Estimated by a model fitted to DFT

| Crystal | Symmetry | System | Method | Remark | Result |
|---|---|---|---|---|---|
| rutile TiO2 | - | Ca_Ti-Ga_Ti pair | ML-estimated HSE06 | shallow levels aren't counted | (-1/-3) level measured from the valence band maximum 0.77 eV |
| tetragonal SrTiO3 | - | complex of Sn in place of one Sr atom and a V_O vacancy | ML-HSE06 | shallow levels aren't counted | transition level above valence band (+4/+2) 2.55 eV |
| zinc-blende GaAs | - | C_i interstitial next to a Cr_i interstitial | surrogate HSE06 | - | binding energy with the Fermi level at the valence band's top 0.66 eV |
| ferroelectric orthorhombic HfO2 | - | complex of the La_Hf substitutional defect and W at a site normally held by Hf at nearest-neighbour separation | estimated HSE06 | - | binding energy with pair and constituents neutral 3.08 eV |
| β-Ga2O3 | - | In on Ga's site next to interstitial Li | surrogate HSE06 | - | stabilization energy of the pair in In_Ga(0) + Li_i(+1) → In_Ga–Li_i(+1) 0.03 eV |
| 2H-MoS2 | P63/mmc | P on S's site next to Si on Mo's site | surrogate HSE06 | - | binding energy (positive if they attract) (P_S(-1) + Si_Mo(-1) → P_S–Si_Mo(-2)) -0.15 eV |
| wurtzite AlN | P63mc | single N interstitial in the first coordination shell of the Li_Al substitutional defect | estimated HSE06 | - | binding energy of the pair in charge state +3 2.9 eV |
| InGaZnO4 | - | P on interstitial sites, q = +3, ordered crystalline | estimated r2SCAN | - | migration energy 1.69 eV |